A fitted model's guesses for real and hypothetical materials:

a-Si-Al-Ta-O (cation ratio Si:Al:Ta = 81:12:7)
functional: ML-r2SCAN
remark: a learned potential made the glass
formation energy per atom: -2.93 eV/atom

amorphous titanium silicon yttrium oxide (Ti<sub>0.46</sub>Si<sub>0.45</sub>Y<sub>0.09</sub>O<sub>1.955</sub>)
functional: ML-r2SCAN
remark: a learned potential made the glass
formation energy per atom: -3.03 eV/atom

a-Te-Si-Ge (40 at.% Si and 2 at.% Ge, balance Te)
functional: ML-r2SCAN+D3
remark: a learned potential made the glass
formation energy per atom: 0.01 eV/atom

amorphous aluminum lanthanum silicon tantalum oxide (Al<sub>0.58</sub>La<sub>0.18</sub>Si<sub>0.14</sub>Ta<sub>0.1</sub>O<sub>1.67</sub>)
functional: ML-r2SCAN
remark: a learned potential made the glass
formation energy per atom: -3.22 eV/atom

amorphous lanthanum aluminum silicon oxide (La<sub>0.68</sub>Al<sub>0.17</sub>Si<sub>0.15</sub>O<sub>1.575</sub>)
functional: ML-r2SCAN
remark: a learned potential made the glass
formation energy per atom: -3.47 eV/atom

amorphous As56Y30Ta14 oxynitride with 10% N
functional: ML-r2SCAN
remark: a learned potential made the glass
formation energy per atom: -2.48 eV/atom

a-Sb-Te-Si-Se (32 at.% Te, 25 at.% Si and 10 at.% Se, balance Sb)
functional: ML-r2SCAN+D3
remark: a learned potential made the glass
formation energy per atom: 0.02 eV/atom

a-SiSrON (31.7 at.% Si, 4.3 at.% Sr, 56.3 at.% O and 7.7 at.% N)
functional: ML-r2SCAN
remark: a learned potential made the glass
formation energy per atom: -2.70 eV/atom

a-GeMgON (22.9 at.% Ge, 19.5 at.% Mg, 42 at.% O and 15.5 at.% N)
functional: ML-r2SCAN
remark: a learned potential made the glass
formation energy per atom: -1.97 eV/atom

amorphous Ga57La26Tb17 oxide
functional: ML-r2SCAN
remark: a learned potential made the glass
formation energy per atom: -2.80 eV/atom

amorphous Ge32As7Si10Se51
functional: ML-r2SCAN+D3
remark: a learned potential made the glass
formation energy per atom: -0.17 eV/atom

a-Sb<sub>3</sub>Te<sub>7</sub>
functional: ML-r2SCAN+D3
remark: a learned potential made the glass
formation energy per atom: 0.02 eV/atom

a-SiTaYON (24.7 at.% Si, 6.8 at.% Ta, 2.4 at.% Y, 58.9 at.% O and 7.3 at.% N)
functional: ML-r2SCAN
remark: a learned potential made the glass
formation energy per atom: -2.72 eV/atom

a-S-As-Ge-Se (20 at.% As, 17 at.% Ge and 8 at.% Se, balance S)
functional: ML-r2SCAN+D3
remark: a learned potential made the glass
formation energy per atom: -0.16 eV/atom

amorphous tantalum aluminum oxide (Ta<sub>0.61</sub>Al<sub>0.39</sub>O<sub>2.11</sub>)
functional: ML-r2SCAN
remark: a learned potential made the glass
formation energy per atom: -2.99 eV/atom

amorphous As20Si14Se44Te22
functional: ML-r2SCAN+D3
remark: a learned potential made the glass
formation energy per atom: -0.12 eV/atom